Machine-learning estimates, not calculations

Within ML-predicted r2SCAN+rVV10, a CuS2(100) [Pa-3]/CaS(100) [Fm-3m] stack (remark: this method failed a lab check: work of separation) is found to have a work per unit area to separate the interface into two free surfaces of 0.6 J/m^2.

a HfC(100) [Fm-3m]/Y2C3(110) [I-43d] stack was studied in ML-predicted r2SCAN+rVV10, where its work per unit area to separate the interface into two free surfaces equals 2.1 J/m^2.

an ErSb(100) [Fm-3m]/Ag2F(01-11) [P-3m1] stack was studied in ML-predicted r2SCAN+rVV10, where its work per unit area to separate the interface into two free surfaces equals 1.5 J/m^2.

Im-3m Li(100) on P63/mmc TiSe(10-10) was studied in ML-predicted r2SCAN+rVV10, where its work per unit area to separate the interface into two free surfaces equals 1.3 J/m^2.

Within ML-predicted r2SCAN+rVV10, I-42d CuAlTe2(110) on Pbcn Rh2S3(001) is found to have a work per unit area to separate the interface into two free surfaces of 1.2 J/m^2.

a RuAl(110) [Pm-3m]/Cu2HgSiTe4(001) [I-42m] stack was studied in ML-predicted r2SCAN+rVV10 (remark: this method failed a lab check: work of separation), where its work per unit area to separate the interface into two free surfaces equals 1.9 J/m^2.

Within ML-predicted r2SCAN+rVV10, a Nb(110) [Im-3m]/Pd2Si(0001) [P-62m] stack is found to have a work per unit area to separate the interface into two free surfaces of 3.9 J/m^2.

Within ML-predicted r2SCAN+rVV10, a TiAl3(101) [I4/mmm]/Pt3Ge2(001) [Pnma] stack is found to have a work per unit area to separate the interface into two free surfaces of 3.3 J/m^2.

Within ML-predicted r2SCAN+rVV10, P42/mnm MoO2(100) on I4/mmm TiH2(101) is found to have a work per unit area to separate the interface into two free surfaces of 2.5 J/m^2.

Within ML-predicted r2SCAN+rVV10, P4mm PbTiO3(100) on Fm-3m Na2Se(111) is found to have a work per unit area to separate the interface into two free surfaces of 0.9 J/m^2.

a ScAlN2(110) [Pmc21] [wurtzite (10-10)]/AlAs(110) [F-43m] stack was studied in ML-predicted r2SCAN+rVV10, where its work per unit area to separate the interface into two free surfaces equals 1.2 J/m^2.

a Gd2BiO2(001) [I4/mmm]/ScF3(110) [Pm-3m] stack was studied in ML-predicted r2SCAN+rVV10 (remark: this method failed a lab check: work of separation), where its work per unit area to separate the interface into two free surfaces equals 1.5 J/m^2.